Estimated by a model fitted to DFT

Compound; Method; Remark; Result
LaTe(100) on top of CuPN2(101); estimated r2SCAN+rVV10; this method failed a lab check: work of separation; work per unit area to separate the interface into two free surfaces 3.02 J/m2
Pm-3m SrMg(110) on Pm-3m YbPd(111); estimated r2SCAN+rVV10; -; work per unit area to separate the interface into two free surfaces 2.06 J/m2
HoAs(100) on top of ScNi2(110); estimated r2SCAN+rVV10; -; work per unit area to separate the interface into two free surfaces 2.41 J/m2
cubic GaN(100) on top of Rb2P3(111); estimated r2SCAN+rVV10; -; work per unit area to separate the interface into two free surfaces 1.18 J/m2
Cmcm YSi(111) on Fm-3m Rb2S(110); estimated r2SCAN+rVV10; this method failed a lab check: work of separation; work per unit area to separate the interface into two free surfaces 0.71 J/m2
Ga(001) on top of Au(111); estimated r2SCAN+rVV10; -; work per unit area to separate the interface into two free surfaces 1.77 J/m2
TiGa3(112) on top of LaH2(110); estimated r2SCAN+rVV10; -; work per unit area to separate the interface into two free surfaces 1.54 J/m2
Au(111) on top of MgAl2Se4(0001); estimated r2SCAN+rVV10; this method failed a lab check: work of separation; work per unit area to separate the interface into two free surfaces 0.44 J/m2
CaO(100) on top of GaAsO4(01-12); estimated r2SCAN+rVV10; -; work per unit area to separate the interface into two free surfaces 0.84 J/m2
ZnSe(110) on top of Cu3NbS4(110); estimated r2SCAN+rVV10; -; work per unit area to separate the interface into two free surfaces 0.74 J/m2
RuAl(110) on WO3(−101) (monoclinic tungsten trioxide structure); estimated r2SCAN+rVV10; this method failed a lab check: a work of adhesion's change between two substrates; reversible work per unit area to separate the interface into two free surfaces 1.1 J/m2
TiRe(110) on top of SrNb4O6(001); estimated r2SCAN+rVV10; -; work per unit area to separate the interface into two free surfaces 1.95 J/m2